Machine-learning estimates, not calculations

| crystal | space group | system | functional | result |
|---|---|---|---|---|
| 3C-silicon carbide | - | nearest-neighbor Cu_i–B_Si pair | estimated DFT-HSE06 | association energy (Fermi level at the valence band maximum, energy cost of separating the pair) 1.11 eV |
| monoclinic HfO2 | P21/c | Y on Hf's site next to interstitial Li | ML-predicted DFT-HSE06 | association energy (Y_Hf (q = -1) + Li_i (q = +1) ⇌ (Y_Hf-Li_i) (q = 0), energy cost of separating the pair) 0.32 eV |
| monoclinic gallium(III) oxide | - | nearest-neighbor Si_Ga–Nb_Ga pair | ML-DFT-HSE06 | association energy (Fermi level in the middle of the gap, energy cost of separating the pair) -0.5 eV |